Surrogate-model predictions

Formula  Space group  Case  Theory  Result
monoclinic ZrO2  P21/c  interstitial Na paired with an O interstitial  estimated HSE06  complex binding energy, Na_i(+1) + O_i(+1) → Na_i–O_i(+2) -0.01 eV
baddeleyite-type HfO2  -  nearest-neighbour configuration of an extra Na atom between lattice sites and the Cu_i defect  ML-predicted HSE06  complex binding energy with E_F at mid-gap -0.01 eV
alpha-Al2O3  R-3c  Ti_Al substitution paired with a C_i interstitial  estimated HSE06  binding energy (positive if they attract) (Ti_Al(+1) + C_i(0) → Ti_Al–C_i(+1)) 1.05 eV
crystalline InGaZnO4, with Ga and Zn ordered in rows  -  Zn_Ga-V_Zn pair  ML-estimated HSE06  binding energy (positive if they attract) (Zn_Ga(-1) + v_Zn(-2) → Zn_Ga–v_Zn(-3)) -0.69 eV